Rough figures, taken from calculations and perturbed at random.

What does approximate r2SCAN give for the segregation energy E_seg from the In0.5Ga0.5As interior of a substitutional N impurity (As or P site) at the In0.5Ga0.5As/InP(001) interface (areal density 0.72 × 10¹⁴ cm⁻²)? -0.04 eV.
The short answer is that the approximate HSE06 energy of segregation from the silicon interior to the interface for Si0.5Ge0.5 on (001) Si with Mg substitution for either Ge or Si at the interface (areal density 1.69 × 10¹⁴ cm⁻²) (remark: the alloy is an ordered stand-in) is about -0.5 eV.
When Zn in place of Ge or Si at the interface of Si on Si0.75Ge0.25(001) (0.83×10¹⁴ per cm²) (remark: the alloy is an ordered stand-in) is treated with approximate r2SCAN, the segregation energy E_seg from the Si0.75Ge0.25 interior is about 0.04 eV.
[approximate r2SCAN] The segregation energy E_seg from the Si0.5Ge0.5 interior for interstitial F at the Si0.5Ge0.5/Si(111) interface (areal density 0.65 × 10¹⁴ cm⁻²) (remark: the alloy is an ordered stand-in) is about 0.1 eV.
The approximate HSE06 value of the segregation energy E_seg from the In0.5Al0.5P interior for interfacial P-site Bi in the In0.5Al0.5P/In0.5Ga0.5P(001) heterostructure (areal density 1.55 × 10¹⁴ cm⁻²) is -0.21 eV.
For the segregation energy E_seg from the Si0.75Ge0.25 interior for interstitial Br at the Si0.75Ge0.25/Si(001) interface (areal density 0.84 × 10¹⁴ cm⁻²) (remark: the alloy is an ordered stand-in), the approximate r2SCAN value is 0.02 eV.
Method: approximate r2SCAN; property: energy of segregation from the germanium interior to the interface; structure: Na as an interstitial at the interface of Si0.5Ge0.5 on Ge(001) (0.78×10¹⁴ per cm²) (remark: the alloy is an ordered stand-in); value: -0.1 eV.
